Machine-learning estimates, not calculations

At the surrogate r²SCAN+rVV10 level, a Ti<sub>3</sub>Se<sub>4</sub>(10-10)/Rh<sub>2</sub>S<sub>3</sub>(001) junction (remark: this method failed a lab check: work of separation) shows a work of separation of 1.84 J m⁻². At the surrogate r²SCAN+rVV10 level, a NdCd(110)/MgPd(111) junction shows a work of separation of 2.48 J m⁻². According to surrogate r²SCAN+rVV10, an Y(0001)/WO<sub>3</sub>(001) (monoclinic tungsten trioxide structure) stack (remark: this method failed a lab check: a work of adhesion's change between two substrates) has a work of separation of 3.85 J m⁻². At the surrogate r²SCAN+rVV10 level, a CuInSe<sub>2</sub>(101)/TiPtGe(110) junction shows a work of separation of 1.8 J m⁻².